Rough figures, taken from calculations and perturbed at random

At the approximate HSE06 level, B replacing a Si atom next to a Cu interstitial in α-quartz SiO2 shows a binding energy (positive if they attract) (Fermi level at mid-gap) of 1.55 eV. At the approximate HSE06 level, a complex of substitutional fluorine on the oxygen sublattice and a hafnium atom occupying an aluminum site in theta-Al2O3 (C2/m) shows a binding energy associated with F_O(+1) + Hf_Al(-1) → F_O–Hf_Al(0) of 0.98 eV. At the approximate HSE06 level, the 1NN complex of Y at a site normally held by Al with a single Ga atom replacing Al in wurtzite AlN shows a binding energy (positive if they attract) (between neutral defects) of -0.21 eV. At the approximate HSE06 level, a H atom at an interstitial site beside Ca in place of one Hf atom in monoclinic HfO2 shows a binding energy when E_F lies at the conduction band's bottom of -0.02 eV. At the approximate HSE06 level, an interstitial H atom adjacent to As substituting for N in wurtzite GaN shows a binding energy (positive if they attract) (between neutral defects) of -0.16 eV. At the approximate HSE06 level, a B_C substitution next to boron on the silicon site in 3C-SiC (F-43m) shows a binding energy of the pair in charge state -1 of 0.74 eV. According to approximate HSE06, Ti on Hf's site next to a vacancy of Hf in HfSiO4 (I41/amd) has a complex binding energy for total charge 0 of 0.48 eV. At the approximate HSE06 level, the V_Si defect paired with Au substituting for Si at nearest-neighbour distance in silicon shows an energy gain upon Au_Si(-1) + v_Si(0) → Au_Si–v_Si(-1) of 3.71 eV. At the approximate HSE06 level, a complex of Al substituting for Ga and a C atom occupying an O site in β-Ga2O3 (remark: Al_Ga–C_O(+4) has rearranged away from the named sites) shows a binding energy (attraction positive) for Al_Ga(0) + C_O(+4) → Al_Ga–C_O(+4) of -0.33 eV. According to approximate HSE06, one Si atom in place of a host Hf atom next to a single Al atom replacing Zr in HfZrO4 (Pc) (an ordered alloy) has a binding energy of the -1 complex of 0.88 eV.